# Predictions of a model fitted to DFT (not calculations)

| Compound | Symmetry | Functional | Hole effective mass [m_0] |
|---|---|---|---|
| Fr2LiAmBr6 | Fm-3m | ML-r2SCAN+rVV10 | 3.7 |
| trigonal NbTaTiO4N2 | P3m1 | ML-r²SCAN | 1.81 |
| monoclinic EuKFr2I6 | Cc | ML-r2SCAN+rVV10 | 3.03 |
| orthorhombic chromium orthoniobate | Pbcn | ML-r2SCAN+U | 4.8 |
| rhombohedral ClScO2 | R-3m | ML-r²SCAN | 1.47 |
| K6Te3As5Au6 | P21/c | ML-r2SCAN+rVV10 | 0.83 |
| SrMo2CrF8 | P-1 | ML-r2SCAN+U | 16.0 |
| orthorhombic ordered Zn0.5Mg0.5PuO4 | Cmmm | ML-r²SCAN | 4.2 |
| BiMnIn2S6 | P-1 | ML-r²SCAN | 2.26 |
| monoclinic Na2SbUS4 | P2/m | ML-HSE06 | 3.7 |
| CaMg15SnSe18 | Cmmm | ML-r2SCAN+rVV10 | 1.05 |
| monoclinic Ag3Nb4Dy3Cs6Cl30 | C2/c | ML-r2SCAN+rVV10 | 9.6 |
| Rb3BaBeIn3I16 | R3m | ML-r2SCAN+rVV10 | 2.17 |
| rhombohedral TiCrC2O6 | R-3 | ML-r2SCAN+U | 6.9 |
| rhombohedral TcMgF6 | R-3 | ML-r²SCAN | 14.3 |
| monoclinic MnSnKCl5 | C2/c | ML-r2SCAN+U+rVV10 | 1.61 |